# Learned estimates of DFT results for known or invented materials (not simulated directly)

With ML-r2SCAN+rVV10 with HSE06 band edges, we obtain for I4/mcm Zr2Ni(101) on a C2/m Al2O3(100) substrate (remark: this method failed a lab check) a Schottky barrier height for electrons of 1.63 eV.
With ML-r2SCAN with HSE06's shift, we obtain for amorphous 72.3SiO2–13P2O5–14.7SrO (mol%) (remark: a learned potential made the glass; this method failed a lab check) a predicted Tauc gap of 7.19 eV.
Calculations on V_Zn^0 in As4 Te7 Zn1 (P-3m1) (zinc chemical potential at its upper limit) with ML-r2SCAN+rVV10 yield a formation enthalpy of 0.92 eV.
Calculations on the (33-1) facet of In1 Mn2 O10 Sm1 V2 (C2) with ML-r2SCAN (remark: 4f levels left out) yield an ionization energy of 5.44 eV.
With ML-r2SCAN+rVV10, we obtain for amorphous Si74Ba15La11 oxide (remark: a learned potential made the glass) an energy of formation ΔEf of -3.14 eV per atom.
With an ML model of a learned potential, we obtain for amorphous Se96Ti4 oxynitride with 14% N a density (d) of 3.78 g cm⁻³.
Calculations on a Fm-3m PbSe(110)/I4/m CsAgO(110) heterostructure with ML-r2SCAN+rVV10 with HSE06 band edges yield a barrier height for holes going from PbSe to CsAgO of 1.33 eV.
Calculations on the (0001) facet of Hf1 Mg2 N6 Zr3 (P63/mmc) with ML-r2SCAN yield a vacuum work function of 3.42 eV.
Calculations on V_O^0 in B1 O9 Pr3 Te1 (P63) (oxygen chemical potential at its upper limit) with ML-r2SCAN yield a formation enthalpy of 2.85 eV.
With ML-HSE06, we obtain for W_S in S53 W26 (Pm) (remark: further charges may be stable) a (+/0) defect level above the top of the valence band of 0.62 eV.
With ML-DD-RSH-CAM, we obtain for Mg_Al in Al4 As3 Sb1 (P-43m) (remark: further charges may be stable) a (0/-) defect level above the top of the valence band of 0.15 eV.
With ML-r2SCAN+rVV10 with HSE06 band edges, we obtain for monolayer TiS3 on NbS2 (remark: this method failed a lab check) a Schottky barrier height for electrons of 0.96 eV.
Calculations on the (10-10) facet of B2 Mg1 O4 (R-3) with ML-r2SCAN+U yield a surface energy σ of 1.08 J/m2.
With an ML model of a dielectric-dependent hybrid + SOC, we obtain for the β-Al0.25In0.25Ga1.5O3–β-(AlxGa1−x)2O3 (x = 0.625) heterointerface, strained to β-Ga2O3 (001) (remark: this method failed a lab check) a barrier height for electrons going from β-Al0.25In0.25Ga1.5O3 to β-Al1.25Ga0.75O3 of 1.08 eV.
Calculations on Al1 In3 (Cmcm) with ML-r2SCAN yield an ωp of 8.57 eV.
Calculations on amorphous As36Sb32Te32 with ML-r2SCAN with HSE06's shift (remark: a learned potential made the glass; this method failed a lab check) yield a predicted Tauc gap of 0.47 eV.